Surrogate-model predictions

zinc-blende AlAs [F-43m], K on Al's site next to Sr on Al's site
functional: estimated HSE06
pair binding energy for K$_{Al}^{0}$ + Sr$_{Al}^{0}$ ⇌ (K$_{Al}$–Sr$_{Al}$)$^{0}$ (positive if bound): 0.6 eV